| Compound | Theory | Interface energy [J m⁻²] |
|---|---|---|
| PdSi/AlP(001) | ML-r²SCAN | 0.9 |
| MgIn on Si(111), with segregated S | ML-r²SCAN | 0.1 |
| ScRe$_2$/GaSb(100) | ML-r²SCAN | 0.5 |
| Yb3Ge5 on AlSb(001) | ML-r²SCAN | 0.3 |
| YNi$_5$/GaN(000$\bar{1}$) | ML-r²SCAN | 1.2 |
| MoPt$_2$Si$_3$/InAlAs$_2$(001) | ML-r²SCAN | 0.8 |
| YB2 on diamond(110) | ML-r²SCAN | 4.0 |
| ScPt/3C-SiC(100) | ML-r²SCAN | 1.3 |